# Machine-learning estimates

rhombohedral LiErO$_{2}$ (R$\bar{3}$m, No. 166) by ML-r2SCAN, quasi-harmonic to first order => mean linear thermal expansion at 300 K by r2SCAN 17.7 10⁻⁶/K
Lu$_{3}$Si$_{5}$/diamond(110) by ML-r2SCAN meta-GGA => interface energy 3.57 J/m²
CuPN2 (I-42d), Ni on Cu's site by ML-DD-RSH-CAM (remark: further charges may be stable) => transition level above valence band (+1/0) 2.49 eV
cubic Sc$_{11}$Ir$_{2}$ (I$\bar{4}$3m, No. 217) by ML-r2SCAN meta-GGA => bulk modulus 73 GPa